{"compound": "NiZn/CdS(10-10) metal-semiconductor junction", "method": "ML-DFT (r2SCAN)", "energy per unit interface area [J m⁻²]": 0.74}
{"compound": "a-HfTiYOx (Hf:Ti:Y = 55:37:8)", "method": "ML-r2SCAN with HSE06's shift", "remark": "a learned potential made the glass; this method failed a lab check", "estimated Tauc bandgap Eg [eV]": 4.29}
{"compound": "amorphous Se42Ga31Y27 oxide", "method": "ML-r2SCAN+rVV10", "remark": "a learned potential made the glass", "Young's modulus [GPa]": 66}
{"compound": "(0001)-oriented trigonal Ba3O15Ra2Ta4 surface", "space_group": "P-3m1", "method": "ML-DFT (r2SCAN)", "IP [eV]": 4.89}
{"compound": "CuSn2O5", "space_group": "C2/c", "method": "ML-r2SCANh", "electronic contribution to the dielectric constant": 4.23}
{"compound": "tetragonal CdZnTe2(100) [zincblende (110)] grown on cubic SrZrO3(100)", "method": "ML-r2SCAN+rVV10 with HSE06 band edges", "valence band offset of CdZnTe2 with respect to SrZrO3 [eV]": 2.12}
{"compound": "monoclinic GeO12Pb4Zr3", "space_group": "C2/c", "method": "ML-DFT (r2SCAN)", "electronic contribution to the dielectric constant": 5.57}
{"compound": "rhombohedral Y2C(10-14)/tetragonal Bi2O2Se(101) interface", "method": "ML-r2SCAN+rVV10", "remark": "this method failed a lab check", "ideal work of separation [J m⁻²]": 2.55}